The numbers that follow are not calculations or measurements: all are machine-learned estimates of what the specified method would give. Some random noise has been added.

The binding energy obtained with ML-estimated HSE06 for interstitial H as a nearest neighbour of interstitial Co in In2O3 (Ia-3) (remark: all defects neutral) is about 0.5 eV.
The ML-estimated HSE06 data give the association energy (energy released on pairing, with all species neutral) for interstitial Sc and the Cr interstitial on neighbouring sites in HfO2 (P21/c) as about 0.2 eV.
The ML-estimated HSE06 functional places the pair stabilization energy (energy saved by combining two neutral defects into a neutral complex) for a single P vacancy next to Fe on the Ga sublattice in zinc-blende GaP at 0.6 eV.
For a system consisting of the nearest-neighbour pair of the Au interstitial and Sb at a site normally held by O in BeO (P63mc) (remark: all defects neutral), the ML-estimated HSE06 pairwise binding energy is about -0.22 eV.
The table lists the ML-estimated HSE06 neutral-state binding energy for anatase TiO2 containing Co substituting for Ti and a single S atom replacing O as nearest neighbours as about 1.03 eV.
ML-estimated HSE06 predicts the neutral binding energy (referenced to the two isolated neutral defects, positive if pairing is favoured) for the P-on-Ca substitution directly beside Na at an interstitial site in fluorite CaF2 to be about 1.44 eV.
The ML-estimated HSE06 prediction for the neutral complex binding energy of one Li atom in an interstitial position as a nearest neighbour of C occupying one O site in β-Ga2O3 is 1.6 eV.
As for LaAlO3 (R-3c) with one Mg atom in place of a host La atom sitting right next to Se occupying one O site, the complex binding energy (sum of the two neutral formation energies minus that of the neutral pair) with ML-estimated HSE06 comes out at 1.68 eV.
The association energy (energy released on pairing, with all species neutral) for zinc-blende ZnTe in which a vacancy left by a missing Zn atom has captured a single Zr interstitial, according to ML-estimated HSE06, is 3.7 eV.
The ML-estimated HSE06 functional places the neutral complex binding energy for one Se atom in place of a host O atom with interstitial Zn as its nearest neighbour in rutile GeO2 at about 0.1 eV.
